Estimated by a model fitted to DFT

| Formula | Functional | W_sep [J/m^2] |
|---|---|---|
| TiAl (001) [P4/mmm]/Pt3Si (110) [C2/m] interface | ML-estimated r2SCAN+rVV10 | 5.24 |
| KCl (100) [Fm-3m]/BPO4 (100) [I-4] interface | ML-estimated r2SCAN+rVV10 | 0.19 |
| HfB12 (100) [Fm-3m]/Sb (0001) [R-3m] interface | ML-estimated r2SCAN+rVV10 | 0.92 |
| SrF2 (110) [Fm-3m]/AgBr (110) [Fm-3m] interface | ML-estimated r2SCAN+rVV10 | 0.53 |